Machine-learning estimates, not calculations

When V5Si3(100) on top of V3S(100) is calculated with ML-r²SCAN+rVV10, the work of separation is 5.17 J/m².